Machine-learning estimates, not calculations

Q: What does ML-estimated r²SCAN+rVV10 give for I41md NbP(103) on R-3 Pd20Te7(11-20)?
A: The interface separation energy is 2.5 J/m^2.

Task: estimate the ML-estimated r²SCAN+rVV10 result for Ba(110)/ZrC(110) (remark: this method has passed no lab check, and failed one on pairs that react).
Answer: work of interfacial separation per unit area 2 J/m^2

Task: estimate the ML-estimated r²SCAN+rVV10 result for fcc Pt(110)/L12 ScRh$_3$(100).
Answer: interface separation energy 4.7 J/m^2

Q: What does ML-estimated r²SCAN+rVV10 give for Pt(001) on Y2SiO5(−111) (X2 oxyorthosilicate structure) (remark: this method failed a lab check: a work of adhesion's change between two substrates)?
A: The work of interfacial separation per unit area is 1.6 J/m^2.

Task: estimate the ML-estimated r²SCAN+rVV10 result for monoclinic NbSb$_2$(10$\bar{1}$)/rhombohedral LaAlO$_3$(0001) (remark: this method failed a lab check: work of separation).
Answer: interface separation energy 0.6 J/m^2

Task: estimate the ML-estimated r²SCAN+rVV10 result for P6/mmm NbB2(0001) on Pm-3m HfIr3(111).
Answer: interface separation energy 5.7 J/m^2

Q: What does ML-estimated r²SCAN+rVV10 give for L10 MnPt(101)/tetragonal LaCuOS(001) (remark: this method failed a lab check: work of separation)?
A: The interface separation energy is 1.8 J/m^2.

Q: What does ML-estimated r²SCAN+rVV10 give for bcc Nb(111)/tetragonal Ta$_2$Ni(101)?
A: The interface separation energy is 5.3 J/m^2.

Q: What does ML-estimated r²SCAN+rVV10 give for R-3m PtCoO2(0001) on I4/mcm W5Si3(101)?
A: The interface separation energy is 6 J/m^2.

Task: estimate the ML-estimated r²SCAN+rVV10 result for marcasite-type NiSb$_2$(110)/cubic TbHg(110).
Answer: interface separation energy 2.3 J/m^2

Q: What does ML-estimated r²SCAN+rVV10 give for orthorhombic Pd$_3$S(110)/marcasite-type CuSe$_2$(010)?
A: The interface separation energy is 1.6 J/m^2.

Q: What does ML-estimated r²SCAN+rVV10 give for tetragonal MgH$_2$(100)/cubic BN(110)?
A: The interface separation energy is 1.9 J/m^2.

Q: What does ML-estimated r²SCAN+rVV10 give for C40 NbGe$_2$(0001)/hexagonal CdS(0001)A (remark: this method failed a lab check: work of separation)?
A: The interface separation energy is 1.2 J/m^2.

Task: estimate the ML-estimated r²SCAN+rVV10 result for cubic CaF$_2$(110)/tetragonal Ba$_2$OTe(001).
Answer: interface separation energy 0.3 J/m^2

Task: estimate the ML-estimated r²SCAN+rVV10 result for orthorhombic Ta$_5$B$_6$(010)/monoclinic NbTe$_2$(20$\bar{1}$).
Answer: interface separation energy 1.2 J/m^2

Task: estimate the ML-estimated r²SCAN+rVV10 result for Fd-3m YNi2(110) on P63/mmc Zn(0001).
Answer: interface separation energy 2.8 J/m^2

Q: What does ML-estimated r²SCAN+rVV10 give for Fe(110)/BeO(11$\bar{2}$0) (remark: this method failed a lab check: a work of adhesion's change between two substrates)?
A: The work of interfacial separation per unit area is 1.2 J/m^2.

Task: estimate the ML-estimated r²SCAN+rVV10 result for tetragonal Ta$_2$B(001)/orthorhombic RuP$_2$(101) (remark: this method failed a lab check: work of separation).
Answer: interface separation energy 5.4 J/m^2

Q: What does ML-estimated r²SCAN+rVV10 give for tetragonal Zr$_5$Te$_4$(110)/α-W(100)?
A: The interface separation energy is 2.6 J/m^2.

Task: estimate the ML-estimated r²SCAN+rVV10 result for orthorhombic TiSi(110)/trigonal Tm$_2$O$_2$S(0001) (remark: this method failed a lab check: work of separation).
Answer: interface separation energy 1.5 J/m^2

Q: What does ML-estimated r²SCAN+rVV10 give for orthorhombic LaRh(010)/fluorite-type NiSi$_2$(111)?
A: The interface separation energy is 2 J/m^2.

Task: estimate the ML-estimated r²SCAN+rVV10 result for Sc(0001)/WO$_2$(111) (remark: this method has passed no lab check, and failed one on pairs that react).
Answer: work of interfacial separation per unit area 3.3 J/m^2

Task: estimate the ML-estimated r²SCAN+rVV10 result for Ibam Ba2ZnAs2(010) on Fm-3m Na2O(111).
Answer: interface separation energy 0.5 J/m^2

Task: estimate the ML-estimated r²SCAN+rVV10 result for orthorhombic TaNi$_3$(001)/orthorhombic CuTe(001).
Answer: interface separation energy 1.6 J/m^2